Surrogate-model predictions for real and hypothetical materials:

ML-r2SCAN meta-GGA run on CoRhSe3 (space group Pna21, no. 33), point defect Va_{Se}^0, Se-rich finished: formation energy E_f = 2.22 eV
ML-r2SCAN meta-GGA run on YCuFeGa2 (space group P4/nmm, no. 129) finished: estimated E_gap = 0.00 eV
ML-r²SCAN+rVV10 with HSE06 band edges run on monolayer SnSe2 on VN(100) (remark: this method failed a lab check) finished: n-type barrier height = 0.04 eV
ML-r2SCAN meta-GGA run on La6HfZr2Sb3As6Rh12 (space group C2/c) finished: estimated E_gap = 0.00 eV
ML-r2SCAN meta-GGA run on O in Ta at 850 K finished: Gibbs free energy of grain boundary segregation = -1.32 eV
ML-r²SCAN with HSE06 band edges run on Bi3FeS6 (space group Cmc21, no. 36), point defect S_{Fe} (remark: further charges may be stable) finished: (−/0) charge transition level above the VBM = 0.88 eV
ML-r2SCAN meta-GGA run on Zn8SSe7 (space group P-4m2), (113) surface finished: surface energy σ = 0.51 J/m²
ML-r²SCAN+rVV10 run on ZnCdTeSe (space group R3m, no. 160) (remark: without LO-TO splitting) finished: maximum zone-center phonon frequency (no LO-TO splitting) = 196 cm^-1